Neural-network predictions for real and hypothetical materials:

La4PAs2Se (P2/m) / ML-r2SCAN+rVV10 / reflectivity at 450 nm 30.0 %
Au5PdLa4 (F-43m) / ML-r2SCAN / reflectivity at 450 nm 39.1 %